Compound & Symmetry & Theory & Effective mass of a hole (m*$_{h}$) [m0] \\
\hline
CaPb$_{5}$Se$_{6}$ & #12 & ML-r²SCAN+rVV10 & 0.218 \\
Tl$_{2}$HfSnO$_{6}$ & #2 & ML-r2SCAN & 1.39 \\
In4Ge4Si4AsP3 & Cm & ML-r²SCAN+rVV10 & 0.305 \\
CuPdSi2O6 & Pmna & ML-r²SCAN+U & 7.9 \\
CoTcBr$_{6}$ & #148 & ML-r²SCAN+U & 3.5 \\
Ba2V2Si4SnO14 & P4bm & ML-r²SCAN+U & 21.1 \\
Li$_{2}$Np$_{2}$O$_{7}$ & #12 & ML-r2SCAN & 13.6 \\
Ca$_{2}$F$_{3}$Br & #164 & ML-r2SCAN & 2.10 \\
BaGa2SiSe6 & P1 & ML-r²SCAN+rVV10 & 1.35 \\
Ba$_{3}$Th$_{2}$ZrP$_{6}$ & #12 & ML-r2SCAN & 0.49 \\
Na$_{4}$SrPu$_{3}$O$_{12}$ & #229 & ML-r2SCAN & 1.93 \\
RhMoS4Br & C2/m & ML-r2SCAN & 1.47 \\
AgCu$_{7}$Ga$_{8}$O$_{16}$ & #1 & ML-r2SCAN & 9.5 \\
K$_{2}$Mg$_{8}$Sb$_{3}$AsP$_{2}$ & #123 & ML-r²SCAN+rVV10 & 0.65 \\
Ru$_{2}$SeS$_{3}$ & #4 & ML-r2SCAN & 2.20 \\
RbPoF$_{5}$ & #62 & ML-r2SCAN & 6.6 \\